Estimated by a model fitted to DFT

| compound | functional | work of separation [J/m²] |
|---|---|---|
| ruthenium ditelluride (111) grown on barium tritelluride (100) | ML-predicted r²SCAN+rVV10 | 1.04 |
| cubic tantalum nitride (100) grown on lanthanum monotelluride (100) | ML-predicted r²SCAN+rVV10 | 1.39 |